Surrogate-model predictions

With ML-r2SCAN+rVV10, we obtain for the YGe₃ (010)/AlB2-type YSi₂ (101̄0) interface a work of separation of 2.2 J/m².
Calculations on the trigonal Si₃N₄ (101̄0)/PbTe (110) interface with ML-r2SCAN+rVV10 yield a work of separation of 1.3 J/m².
Calculations on I4/mmm La2BiO2(103) on Im-3m Li(100) with ML-r2SCAN+rVV10 yield a work of separation of 1.1 J/m².
With ML-r2SCAN+rVV10, we obtain for the Pt₃Ge (211)/LaPt₂ (111) interface a work of separation of 3.9 J/m².